Estimates, from a fitted model

Columns: ML-estimated volume per atom [Å³]; ML-estimated thermal conductivity [W/(m K)]
In2K2P3 | 27.8 2.56
Cr3Ag6Mo5O27 | 13.21 1.08
Ge4CuO9 | 11.52 6.0
Br2C3H16Mg2O14S3 | 11.12 1.15
RePOBr8 | 30.8 0.74
KNdSi2O6 | 14.27 1.85
La2ZnCo0.08Ni0.92Pb0.1O6 | 11.76 2.62
Tm2Si4Ti3 (P41212) | 17.15 9.1
TbLa | 34.2 10.2
KIBr4 (No. 14) | 35.9 0.485
CsLaF4 | 18.89 1.97
Pr4Si3S12 | 22.8 1.06
Sr6H2F2IO | 23.1 2.12
K2Au2Se3 (C2/c) | 28.8 0.72
Rb5LiSi2ZnO8 | 16.81 0.90
TiHf2Ba2O8 | 14.11 1.84
RbH2B3BrO3 | 15.04 1.83
Mg3SnH7 | 11.57 3.30
FeKH2Se2O9 | 12.99 2.15
As1.4P5.6H10O5 | 12.82 1.67
SrLi2Sb4O12 | 11.67 3.05
Cd2Ti2Na4Ge3O14 | 13.09 1.85
CaNd2As6IrO15 | 15.23 1.71
TmCuP2 | 16.58 23.9